All values below are estimates from a machine-learned model of what the named method would give, not calculations or measurements. Some random noise has been added.

Checked the ML-predicted r2SCAN interface segregation energy for the Fe interstitial located at the Si(110)/Pd boundary (remark: an idealized interface) and got -2.3 eV.
Modelling one Ru atom in an interstitial position paired with Ru at an interstitial site at nearest-neighbour distance in Ge with ML-predicted HSE06, one finds that the complex binding energy (sum of the two neutral formation energies minus that of the neutral pair) is 1.22 eV.
Modelling a substitutional Zn atom paired with As occupying one Si site at nearest-neighbour distance in silicon with ML-predicted HSE06, one finds that the pair binding strength (energy by which the neutral pair lies below its separate neutral constituents) is 1.95 eV.
Estimated binding energy of the added interstitial for the Bi3V complex in Si after capturing the O interstitial (remark: all defects neutral) (ML-predicted HSE06): 1.3 eV.
Checked the ML-predicted HSE06 pair stabilization energy (energy saved by combining two neutral defects into a neutral complex) for an extra H atom between lattice sites and Al at an interstitial site in adjacent positions in the CdTe (F-43m) lattice and got 2.3 eV.
ML-predicted r2SCAN predicts the minimum segregation energy (interface minus semiconductor interior, at the most favourable site) for an interstitial H atom sitting between the amorphous Y0.6B0.4O1.5 film and the Si(001) surface (remark: an idealized interface; a learned potential made the glass) to be -0.76 eV.
The value we adopt for the ML-predicted HSE06 pairwise binding energy of a defect pair in Ge with an interstitial Al atom next to interstitial N (remark: all defects neutral) is 2.79 eV.
With ML-predicted HSE06, the defect-defect binding energy for one Sn atom in place of a host Si atom with a single W interstitial as its nearest neighbour in silicon (remark: all defects neutral) is 0.3 eV.
The ML-predicted HSE06 functional places the overall binding energy for a vacancy with one B and one Ge on neighbouring lattice sites in Si (remark: all defects neutral) at 1.5 eV.
For the nearest-neighbour configuration of a single N interstitial and P substituting for Ge in Ge, the neutral-state binding energy expected from ML-predicted HSE06 is 1.9 eV.
Next is a defect pair in silicon with a single Cl atom replacing Si next to the Ge-on-Si substitution, where ML-predicted HSE06 puts the pairing energy (isolated neutral defects minus neutral pair, positive if bound) at 0.2 eV.
The short answer is that the ML-predicted r2SCAN segregation energy (minimum dopant energy over interface sites minus its energy within the semiconductor) for Mo at an interstitial site at the SiGe(001) face beneath a layer of Os (hcp) (remark: an idealized interface) is -2.3 eV.
Next is Cr(110) in contact with MnP-type NiGe(011) across an interface containing F at 12.6 atoms per nm² (remark: not checked against measurements), where ML-predicted r2SCAN puts the work of separation after relaxation at about 0.1 J/m².
